Task: estimate the ML-r2SCAN+rVV10 with HSE06 band edges result for a film of hexagonal NbN(10-10) on InN(11-20) (remark: this method failed a lab check).
Answer: φBn -0.86 eV

Q: What does ML-r2SCAN+rVV10 with HSE06 band edges give for a film of Zr2InN(0001) on MgSe2(100) (remark: this method failed a lab check)?
A: The φBn is 1.27 eV.

Q: What does ML-r2SCAN+rVV10 with HSE06 band edges give for a film of Be(0001) on hexagonal CdS(11-20) (remark: this method failed a lab check)?
A: The φBn is -0.02 eV.

Task: estimate the ML-r2SCAN+rVV10 with HSE06 band edges result for a film of Pt2Si(100) on CoAl2O4(100) (remark: this method failed a lab check).
Answer: φBn 3.03 eV